All results below come from a machine-learned surrogate that estimates what the named method would give; none is a calculation or measurement. Some random noise has been added.

Evaluating the binding energy (cost of moving the two defects far apart, all species neutral) for In0.5Ga0.5As, with In and Ga in alternate (001) planes (the real alloy is mostly random) containing the Sc_Ga substitutional defect and a single Ta atom replacing Ga as nearest neighbours with estimated HSE06 gives 0.57 eV.
If you need the pair dissociation energy (energy needed to split the neutral pair into isolated neutral defects) for substitutional Mo on the Ge site immediately neighbouring one N atom in place of a host Ge atom in Ge, estimated HSE06 gives about 2.1 eV.
For the pair dissociation energy (energy needed to split the neutral pair into isolated neutral defects) of the W interstitial directly beside the Be-on-Ti substitution in TiO2 (I41/amd), estimated HSE06 yields about 5.1 eV.
[estimated r2SCAN+rVV10] The separation energy per unit area (after relaxation, impurity kept on the side that minimizes the energy) for the Nb(110)/B-type pentoxide-type Nb2O5(111) interface after the addition of N at 1/2 monolayer coverage (remark: this method failed a lab check: a work of adhesion's change between two substrates) is 1.39 J/m2.
Entry for CuPd(110)/X1 oxyorthosilicate-type La2SiO5(-101) with 2/3 ML of O between film and substrate (remark: not checked against measurements): estimated r2SCAN relaxed work of separation (impurity left on the energetically preferred surface) = 0.95 J/m².
The estimated HSE06 prediction for the binding energy (energy released when two neutral defects form a neutral pair) of a defect pair in tetragonal SrTiO3 with the Be_Sr substitutional defect next to the V_Ti defect is 1.6 eV.
Applied to Ge with one Ti atom in an interstitial position sitting right next to an extra Cl atom between lattice sites, estimated HSE06 gives the binding energy (neutral pair relative to its separate neutral parts, positive if bound) as 0.7 eV.
The estimated HSE06 data give the neutral-pair binding energy for a pair of adjacent defects in SiGe, ordered as zinc blende (the real alloy is random) comprising substitutional Br on the Ge site and one Ca atom in place of a host Ge atom as 2.04 eV.
Going by estimated r2SCAN, the solute segregation energy (energy with the dopant at its preferred interface site less that with it in the semiconductor) for O at an interstitial site sitting between the ScNi2Ga film and the Si(001) surface (remark: an idealized interface) should be -0.8 eV.
Based on estimated HSE06, the binding energy (separated minus paired, all defects neutral) for a substitutional Mn atom adjacent to the Zr_Si substitutional defect in silicon is estimated at 1.7 eV.
For the overall cluster binding energy (all species neutral, positive when more stable than the fully separated parts) of a vacancy decorated with two Zn and one Be on adjacent substitutional sites in germanium, estimated HSE06 yields 2.6 eV.
Turning to the Cl_i defect directly beside a single S atom replacing O in anatase TiO2 (remark: all defects neutral), the estimated HSE06 pair binding energy amounts to 1.5 eV.
The defect-defect binding energy that estimated HSE06 assigns to a complex of the C interstitial and interstitial Li at nearest-neighbour separation in silicon (remark: all defects neutral) is 1.0 eV.
For an extra Al atom between lattice sites adjacent to a substitutional Hf atom in Ge (remark: all defects neutral), the defect-defect binding energy expected from estimated HSE06 is 3.1 eV.
With estimated r2SCAN+rVV10, the work of adhesion (energy per area to part the interface into relaxed surfaces, leaving the impurity where the energy is lower) for the Ag(111)/Ti-ended Ti5Si3(10-11) (Mn5Si3 structure) boundary decorated with a sheet density of 4.9e14 O atoms per cm² (remark: this method has passed no lab check, and failed one on pairs that react) is 1.3 J/m2.
Question: For a substitutional Al atom at the buried interface of amorphous Sn0.6Zn0.4O1.6-covered Si(001) (remark: an idealized interface; a learned potential made the glass), what is the segregation energy (final minus initial energy as the dopant leaves the semiconductor interior for the best interface site) in estimated r2SCAN? Answer: about -0.6 eV.
Estimated r2SCAN segregation energy (negative when the best interface site is more stable than a site inside the semiconductor) for substitutional Sb on the Si site placed at the Gd3Si5-on-Si(110) interface (remark: an idealized interface): -1.6 eV.
